Properties predicted by machine learning (not simulated directly):

With ML-r2SCAN, we obtain for Ba2SrAc3Zn3F21 (P2_1/c, no. 14) a CBM effective mass of 0.58 m₀. With ML-r2SCAN+rVV10, we obtain for Sc2S2IBr (Pmm2, no. 25) a CBM effective mass of 1.49 m₀. Calculations on N13H12O2 (P2_12_12, no. 18) with ML-r2SCAN+rVV10 yield a CBM effective mass of 15.6 m₀. Calculations on Mn6SnPo3Te (F222, no. 22) with ML-r2SCAN+rVV10 yield a CBM effective mass of 0.92 m₀. Calculations on InV2O6 (P2_1/m, no. 11) with ML-r2SCAN yield a CBM effective mass of 4.8 m₀. Calculations on Ba3YSbO7 (I4mm) with ML-r2SCAN+U yield a CBM effective mass of 0.52 m₀. With ML-r2SCAN, we obtain for RaTa2O6 (Pbam) a CBM effective mass of 1.12 m₀. With ML-r2SCAN, we obtain for SrBaAg2F6 (P1, no. 1) a CBM effective mass of 0.63 m₀. With ML-r2SCAN+rVV10, we obtain for C16H15NOS (Cc, no. 9) a CBM effective mass of 5.8 m₀. Calculations on Ba2Sb2O7 (Imma, no. 74) with ML-r2SCAN, without spin-orbit coupling, over all directions yield a CBM effective mass of 0.32 m₀. Calculations on NaLiAg2Cl4 (Pmn2_1, no. 31) with ML-r2SCAN+rVV10 yield a CBM effective mass of 0.42 m₀. Calculations on IrAs3S6 (P21/m) with ML-r2SCAN+rVV10 yield a CBM effective mass of 0.51 m₀. Calculations on CsGa2Te4PdPb (I4/m, no. 87) with ML-r2SCAN yield a CBM effective mass of 0.46 m₀. With ML-r2SCAN, we obtain for Ba7Dy14Cu7Bi2O38 (Pnma, no. 62) a CBM effective mass of 12.7 m₀. Calculations on RaSrPo2O6 (P2_1/m, no. 11) with ML-r2SCAN yield a CBM effective mass of 0.58 m₀. With ML-r2SCAN, we obtain for Al14Si3N18 (P3m1, no. 156) a CBM effective mass of 0.42 m₀. With ML-r2SCAN+U, we obtain for FeRhO2(SO4) (P-1, no. 2) a CBM effective mass of 7.5 m₀. With ML-r2SCAN+U, we obtain for PdV2O6 (C2/c, no. 15) a CBM effective mass of 2.23 m₀. Calculations on Ca4Ni3SbAuO14 (P2_1/m, no. 11) with ML-r2SCAN+U yield a CBM effective mass of 1.82 m₀. Calculations on Be4Ge3Pb2Br18 (C2/m, no. 12) with ML-r2SCAN+rVV10 yield a CBM effective mass of 1.03 m₀. Calculations on Cu2MgS2 (P-3m1, no. 164) with ML-r2SCAN yield a CBM effective mass of 0.213 m₀. With ML-r2SCAN+rVV10, we obtain for ordered Hg0.5Zn0.5Te (I-42d, no. 122) a CBM effective mass of 0.059 m₀. Calculations on Na2AgP (Cmcm, no. 63) with ML-r2SCAN yield a CBM effective mass of 0.28 m₀. Calculations on Ti2Tl8AgBiBr6Cl14 (P4_2/m, no. 84) with ML-r2SCAN+rVV10 yield a CBM effective mass of 4.4 m₀. With ML-r2SCAN, we obtain for ZnInAlO4 (Imma) a CBM effective mass of 0.30 m₀. Calculations on MgNbIrSn (F-43m, no. 216) with ML-r2SCAN yield a CBM effective mass of 0.46 m₀. With ML-r2SCAN, we obtain for Sr3SnSeS3 (Cmm2, no. 35) a CBM effective mass of 0.271 m₀. Calculations on Rb2ZrH6 (Ama2, no. 40) with ML-r2SCAN yield a CBM effective mass of 1.51 m₀. With ML-r2SCAN+rVV10, without spin-orbit coupling, over all directions, we obtain for SrSc2O4 (Pnma) a CBM effective mass of 0.91 m₀. With ML-r2SCAN+rVV10, we obtain for C18H14ClPO2 (P-1) a CBM effective mass of 7.5 m₀. Calculations on CH4NaO7As2La (P2_1/c, no. 14) with ML-r2SCAN+rVV10 yield a CBM effective mass of 1.16 m₀. With ML-r2SCAN, we obtain for Ge2RuO6 (Pbcn, no. 60) a CBM effective mass of 4.6 m₀.